Surrogate-model predictions

bulk 2H-WSe2, Sn diffusing interstitially, doubly positive | ML-estimated HSE | migration barrier 1.57 eV
rutile SnO2, C-Mg pair (C_i–Mg_Sn) | ML-estimated HSE | binding energy (positive if they attract) (Mg_Sn(-2) + C_i(+2) → Mg_Sn–C_i(0)) 2.99 eV
C (Fd-3m), O on C's site next to Sb on C's site | estimated HSE (remark: shallow levels aren't counted) | transition level above valence band (0/-1) 3.58 eV
InGaZnO4 (P2/m, monoclinic), Sn-Lu pair (Sn_Zn–Lu_Zn), alloy in an ordered configuration | surrogate HSE (remark: shallow levels aren't counted) | transition level above valence band (+2/+1) 2.8 eV
diamond cubic Si (Fd-3m), Pd on Si's site next to interstitial K | surrogate HSE | binding energy (positive if they attract) (Pd_Si(-1) + K_i(+1) → Pd_Si–K_i(0)) 0.61 eV
alpha-Al2O3, Re-F pair (Re_Al–F_O) | estimated HSE (remark: shallow levels aren't counted) | transition level above valence band (+4/+3) 0.9 eV
α-quartz SiO2 (P3221, trigonal), Li-As pair (Li_i–As_Si) | ML-predicted HSE | binding energy (positive if they attract) (As_Si(+1) + Li_i(+1) → As_Si–Li_i(+2)) -1.31 eV
α-SnO (P4/nmm, tetragonal), Cu-C pair (Cu_Sn–C_Sn) | surrogate HSE | binding energy (positive if they attract) (C_Sn(+2) + Cu_Sn(0) → C_Sn–Cu_Sn(+2)) 0.73 eV
GaP, vacancy-Ba pair (V_Ga–Ba_Ga) | surrogate HSE | binding energy (positive if they attract) (Fermi level at the valence band's top) 2.04 eV
monoclinic ZrO2 (P21/c, monoclinic), O-Ca pair (O_i–Ca_Zr) | ML-HSE | binding energy (positive if they attract) (between neutral defects) 1.4 eV
zinc-blende SiGe (F-43m), Sb on Ge's site next to interstitial Ni, an ordered alloy | ML-estimated HSE | binding energy (positive if they attract) (between neutral defects) 0.01 eV
4H-SiC (P63mc, hexagonal), Sn-Ge pair (Sn_Si–Ge_C) | ML-predicted HSE (remark: shallow levels aren't counted) | transition level above valence band (+1/0) 0.5 eV
monoclinic HfO2 (P21/c), S on O's site next to interstitial Cr | ML-HSE | binding energy (positive if they attract) (S_O(+4) + Cr_i(+3) → S_O–Cr_i(+7)) -1.94 eV
BeO (P63mc), Ba migration by the interstitial mechanism, wurtzite, charge +2 | surrogate HSE | migration barrier 1.64 eV
La2O3 (P-3m1), Y migration by the interstitial mechanism, hexagonal, charge +3 | estimated HSE | migration barrier 1.53 eV
ordered Hf0.5Zr0.5O2 (Pc, monoclinic), vacancy-B pair (V_O–B_Zr), alloy in an ordered configuration | ML-estimated HSE (remark: shallow levels aren't counted) | transition level above valence band (+1/-1) 4.34 eV
cubic Y2O3 (Ia-3), Mg on Y's site next to Zr on Y's site | ML-estimated HSE (remark: shallow levels aren't counted) | transition level above valence band (+1/0) 0.73 eV
zircon-type HfSiO4, Ti-Te pair (Ti_Si–Te_O) | ML-estimated HSE | binding energy (positive if they attract) (Te_O(+2) + Ti_Si(0) → Te_O–Ti_Si(+2)) 1.3 eV
2H-MoS2, N-Si pair (N_i–Si_S) | ML-predicted HSE | binding energy (positive if they attract) (Fermi level at mid-gap) 1.65 eV
rutile GeO2 (P42/mnm, tetragonal), Ni-N pair (Ni_i–N_i) | surrogate HSE (remark: shallow levels aren't counted) | transition level above valence band (+2/+1) 1.22 eV
tetragonal SrTiO3 (I4/mcm), Ga on O's site next to Mg on Ti's site | ML-estimated HSE | binding energy (positive if they attract) (Ga_O(+3) + Mg_Ti(-2) → Ga_O–Mg_Ti(+1)) 0.74 eV
beta-Ga2O3, Cl-In pair (Cl_i–In_Ga) | surrogate HSE | binding energy (positive if they attract) (In_Ga(0) + Cl_i(0) → In_Ga–Cl_i(0)) 0.13 eV
zinc-blende BAs, V_B-mediated Ge_B diffusion, doubly positive | ML-predicted r²SCAN | migration barrier 4.31 eV
bixbyite In2O3, Ge diffusing interstitially, net charge +4 | surrogate r²SCAN | migration barrier 1.58 eV